These calculated values have been blurred a little, so none is exact

## Cu2O in Pn-3m, interstitial H beside a Zn atom occupying a Cu site
approximate HSE06 results
binding energy of the pair in charge state +2: -0.09 eV

## wurtzite AlN, N_i-N_i pair
approximate HSE06 results
pair binding energy at total charge -1: 0.55 eV

## BN, La atom at an interstitial site in charge state +3, zinc-blende
approximate r2SCAN results
remark: In r2SCAN a form with the displaced host atom further from the guest, or the host further rearranged, lies up to 1.0 eV below the lowest compact form
migration enthalpy (in all three dimensions): 3.84 eV

## zinc-blende ZnS in F-43m, S monovacancy with Al at a site normally held by Zn as its nearest neighbour
approximate HSE06 results
binding energy of the pair in charge state +1: -0.5 eV

## BAs in F-43m, Ca on interstitial sites in the +2 charge state, zinc-blende
approximate r2SCAN results
migration energy (in all three dimensions): 1.96 eV

## bixbyite In2O3 in Ia-3, F at a site normally held by O and a single In vacancy side by side
approximate HSE06 results
remark: the host may rearrange around F_O–v_In(+1)
transition level above valence band (+1/-2): 2.21 eV

## alpha-Al2O3, Mg on Al's site next to Si on Al's site
approximate HSE06 results
complex binding energy for total charge +1: -0.09 eV

## C in Fd-3m, B on C's site next to N on C's site
approximate HSE06 results
thermodynamic 0/-1 level above the valence band: 5.22 eV